These calculated values have been blurred a little, so none is exact.

Going by approximate r²SCAN, the segregation energy (from the interior of Si0.5Ge0.5) for H as an interstitial at the interface of Si0.5Ge0.5 on Ge(001) (0.78×10¹⁴ per cm²) (remark: the alloy is an ordered stand-in) should be about 0.01 eV.
When In migration by the interstitial mechanism in ZrO2 (P21/c, monoclinic, charge +3) is treated with approximate HSE, the migration barrier (within the (-1 0 2) plane) is 2.43 eV.
Here the binding energy (positive if they attract) (between neutral defects) for the Si–As complex (SiC–AsSi) in 4H-silicon carbide (remark: As_Si–Si_C(+1) can rearrange into a lower defect; As_Si–Si_C can rearrange into a lower defect) is given by approximate HSE as 0.35 eV.
What does approximate r2SCAN+rVV10 with HSE06 band edges give for the conduction offset (film less substrate) of F4̄3m GaP(111)B/P3̄m1 Pr₂O₂S(0001) (remark: 4f levels left out)? -1.03 eV.
With approximate r²SCAN, the free energy of segregation to grain boundaries for a solid solution of aluminum in silver at a temperature of 450 K is about -0.17 eV.
The unrelaxed work of separation that approximate r2SCAN+rVV10 assigns to Bi₂Se₃ monolayer/Al(111) is 0.75 J/m².
The table lists the approximate r²SCAN migration barrier (in all three dimensions) for diffusion of Zn-site Cu via Zn vacancies in cubic zinc telluride (ZnTe) (F4̄3m, zinc-blende, charge state -3) (remark: The guest and the vacancy have formal charges of one sign, so they may repel, and be kept together only by the definition) as about 0.7 eV.
In the case of the Li–B complex (LiBe–BBe) in wurtzite beryllia (remark: B_Be–Li_Be(-6) can rearrange into a lower defect; some electrons of B_Be–Li_Be(-6) may be the host's own; B_Be–Li_Be(-6) may not be converged), the metastable transition level above valence band (-5/-6) from approximate HSE is 8.79 eV.
